orthorhombic Ti3VGa6Ge12Pt21 (space group Pmc2_1, no. 26) | ML-r2SCAN meta-GGA | L*: 77.8